Learned estimates of DFT results for known or invented materials:

With ML-HSE06 with spin–orbit coupling, we obtain for the Ga₀.₃₁₂₅Al₀.₆₈₇₅N/Ga₀.₈₇₅In₀.₁₂₅N heterojunction on AlN(0001) (remark: this method failed a lab check) an electron barrier from the first layer into the second of -1.27 eV.
Calculations on Hg0.6875Zn0.3125Te/CdSe on CdTe(001) with ML-HSE06 with spin–orbit coupling (remark: this method failed a lab check) yield an electron barrier from the first layer into the second of 0.11 eV.
With ML-HSE06 with spin–orbit coupling, we obtain for Zn0.0625Cd0.9375Se/In0.6875Al0.3125As0.5P0.5 on GaAs0.5625Sb0.4375(110) (remark: this method failed a lab check) an electron barrier from the first layer into the second of 0.49 eV.
Calculations on the Al₀.₆₂₅Ga₀.₃₇₅P₀.₃₁₂₅Sb₀.₆₈₇₅/Al₀.₆₂₅In₀.₃₇₅P heterojunction on GaAs(001) with ML-HSE06 with spin–orbit coupling (remark: this method failed a lab check) yield an electron barrier from the first layer into the second of -0.08 eV.
Calculations on the In₀.₂₅Al₀.₄₃₇₅Ga₀.₃₁₂₅As/In₀.₁₈₇₅Al₀.₈₁₂₅As₀.₃₇₅Sb₀.₆₂₅ heterojunction on In₀.₆₂₅Ga₀.₃₇₅As₀.₅Sb₀.₅(001) with ML-HSE06 with spin–orbit coupling (remark: this method failed a lab check) yield an electron barrier from the first layer into the second of 0.76 eV.
With ML-HSE06 with spin–orbit coupling, we obtain for the GaAs/Ga₀.₈₇₅In₀.₁₂₅P heterojunction on GaAs(001) (remark: this method failed a lab check) an electron barrier from the first layer into the second of 0.14 eV.
Calculations on the Ge₀.₆₅₆₂₅Si₀.₃₄₃₇₅/Ge₀.₄₃₇₅Si₀.₅₆₂₅ heterojunction on Si₀.₇₁₈₇₅Ge₀.₂₈₁₂₅(001) with ML-HSE06 with spin–orbit coupling (remark: this method failed a lab check) yield an electron barrier from the first layer into the second of -0.09 eV.
Calculations on the In₀.₅Ga₀.₅P₀.₈₇₅Sb₀.₁₂₅/Zn₀.₁₂₅Cd₀.₈₇₅S₀.₂₅Te₀.₇₅ heterojunction on Zn₀.₂₅Mg₀.₇₅Se(110) with ML-HSE06 with spin–orbit coupling (remark: this method failed a lab check) yield an electron barrier from the first layer into the second of 0.16 eV.
Calculations on In0.4375Ga0.5625As/In0.0625Al0.9375As0.9375Sb0.0625 on AlSb(001) with ML-HSE06 with spin–orbit coupling (remark: this method failed a lab check) yield an electron barrier from the first layer into the second of 0.78 eV.
With ML-HSE06 with spin–orbit coupling, we obtain for the InSb₀.₁₂₅As₀.₈₇₅/InSb₀.₃₇₅P₀.₆₂₅ heterojunction on GaSb(110) (remark: this method failed a lab check) an electron barrier from the first layer into the second of 0.38 eV.
With ML-HSE06 with spin–orbit coupling, we obtain for In0.6875Al0.3125As0.1875P0.8125/Al0.9375Ga0.0625P on InP(110) (remark: this method failed a lab check) an electron barrier from the first layer into the second of -0.21 eV.
With ML-HSE06 with spin–orbit coupling, we obtain for In0.875Ga0.125As/In0.625Al0.375P0.5Sb0.5 on In0.375Ga0.625As(001) (remark: this method failed a lab check) an electron barrier from the first layer into the second of 0.97 eV.